compound  space group  system  functional  constant-volume heat capacity [MJ/(m³ K)]
Bi15InV16O64  I-4m2  at 300 K  ML-r2SCAN  2.25
ordered Mg₀.₅Cd₀.₅S  I4̄2d, #122  300 K  ML-r2SCAN  1.55